Properties predicted by machine learning (not calculations)

ML-r²SCAN+U run on orthorhombic MnLa2AsO8 in Cmmm finished: DOS spin polarization at EF = 96 %
ML-r²SCANh run on monoclinic GdAs2WN2O6 in P2/c finished: estimated band gap with SOC = 2.85 eV
ML-DFT-r2SCAN run on monoclinic Hf2Ni5Rh2 in C2/m finished: solar absorptance of an opaque sample = 36.8 %
ML-DFT-r2SCAN run on Li2YSiBN4 in C2/m, at 300 K finished: wavenumber below which vibrational modes carry 50% of the heat current = 86.7 1/cm
ML-DFT-r2SCAN run on tetragonal ZrCo4Zn2 in P42/mnm finished: Drude plasma energy (maximum over directions) = 3.89 eV
ML-r²SCAN+rVV10 run on monoclinic RbNb2PS10 in Pc, at 300 K finished: percentage contribution of tunneling to thermal conductivity = 33.0
ML-DFT-r2SCAN run on Hf3TaN in Cmcm finished: elastic stiffness constant C44 = 92.4 GPa
ML-DFT-r2SCAN run on hexagonal Mn10Al3Ni2 in P6/mmm finished: shear sound velocity = 3.39 km/s